These calculated values have been blurred a little, so none is exact.

With exchange and correlation described by approximate r2SCAN (VASP, on a learned potential's structure, cutoff ev: 450, mesh ang: 32), the energy of segregation per defect for the Cu Σ17(530) GB with S substituting for Cu at the small-volume site is about -1.25 eV.
In this work, the energy of segregation per defect for the Ru (11-22) grain boundary with C at interstitial site 2 at the approximate r2SCAN meta-GGA level is about -0.01 eV.
Note on the Ir Σ5(210) GB with Cl substituting for Ir at the expanded site: energy of segregation per defect with approximate r2SCAN (Ansatz, on a learned potential's structure, grain ang: 14, mesh ang: 24, relaxed ang: 10) is -2.0 eV.
With the approximate r2SCAN (Ansatz, on a learned potential's structure, coarse mesh) functional, the energy of segregation per defect for a Σ3(112) grain boundary in W with P at interstitial site 1 works out to about -1.08 eV.
System: the Co Σ5(310) GB with S_i (site 1) + B_i (site 3); functional: approximate r2SCAN meta-GGA; energy of segregation per defect: -1.81 eV.
Q: What is the approximate r2SCAN (VASP, on a learned potential's structure, cutoff ev: 450, mesh ang: 32, semicore: True) energy of segregation per defect for the Mo Σ5(210) GB with one vacancy at its large-volume site and another at its small-volume site? A: about -2.7 eV.
If approximate r2SCAN meta-GGA is used for Rh Σ27(115) with H_i at site 1, F_i at site 2 and F_Rh at the loose GB site, the resulting energy of segregation per defect is about -1.83 eV.
For the energy of segregation per defect of the Ru (11-23) grain boundary with S at interstitial site 1, approximate LDA (VASP, on a learned potential's structure) yields about -2.4 eV.
The approximate r2SCAN (VASP, on a learned potential's structure, cutoff ev: 450, mesh ang: 32, semicore: True) value of the energy of segregation per defect for a 2-fold supercell of the Σ5(310) molybdenum grain boundary with boron and carbon co-segregated to interstitial sites 1 and 2 respectively is about -2.8 eV.
